Estimates, from a fitted model

Table. ML-estimated thermal conductivity [W/(cm K)].
BaH2Si2O4 0.0237
KYMo2O8 0.0306
TaC0.9408N0.0392 0.51
Lu2SiO7C 0.0301
CuCr1.8Sn0.2S4 0.0197
GeTe0.8O0.2 0.0103
SrNiGe2O6 0.0331
Pt3EuSe4 0.0308
TmRbH4 0.0260
Ni4Cr4Rb3O12 0.0373
Cl6MnS2 0.0162
Fe1.67Ti0.33O3 0.059
TiK2Br2Cl4 0.0069
HLaO2 0.0401
Sc1.44Yb0.56C2Br7 0.0143
orthorhombic Ni4CaSe4O [Imm2] 0.0185